Machine-learning estimates for possibly hypothetical materials (not calculations)

YCdCoS$_{4}$ (space group I$\bar{4}$c2); ML-r2SCAN meta-GGA; conduction-band effective mass: 1.1 m_e
Sc$_{32}$CuPd$_{7}$Rh$_{24}$ (100) (space group P4mm); ML-r2SCAN meta-GGA; γ$_{surf}$: 1.8 J m-2
Bi2Sb2TeSe5 (space group P21/m); ML-r2SCAN+rVV10; incompressibility: 28 GPa
Zr$_{3}$Al$_{2}$O (space group P4$_{1}$32); ML-r2SCAN meta-GGA; incompressibility: 143 GPa
Cs$_{6}$Au$_{5}$I (space group C2/m); ML-r2SCAN meta-GGA; incompressibility: 11 GPa
SbCuCd3Mg7Co2S13 (space group Cm); ML-r2SCAN meta-GGA; ΔH$_{f}$: -1.1 eV/atom
Al$_{2}$O$_{3}$-Nb$_{2}$O$_{5}$ glass (molar ratio 93:7); ML-r2SCAN with HSE06's shift (remark: a learned potential made the glass; this method failed a lab check); estimated E$_{g}$ (Tauc): 4.6 eV
Y$_{2}$CuNbO$_{6}$ (010) (space group P2$_{1}$/c), from the bulk band edges; ML-HSE06 hybrid DFT; E$_{vac}$ − E$_{VBM}$: 5.6 eV
PdAl$_{31}$O$_{48}$ (space group R3); ML-r2SCAN meta-GGA (remark: without LO-TO splitting); highest phonon wavenumber at q = 0 (without LO–TO splitting): 850 cm^-1
largely disordered Al$_{3}$Ir on an a-ZrO$_{2}$ substrate; ML-r2SCAN meta-GGA (remark: a learned potential made the glass); work per unit area to separate the interface without relaxation: 2.8 J m-2
Ba$_{2}$CrPd$_{3}$Al$_{4}$ (space group P$\bar{4}$m2); ML-r2SCAN meta-GGA; incompressibility: 63 GPa
MgGaAsTe (space group Pmn2$_{1}$), temperature: 300; ML-r2SCAN+rVV10; isotope-pure κ$_{ph}$ at T = 300 K, averaged over directions (BTE, r2SCAN): 13 W/mK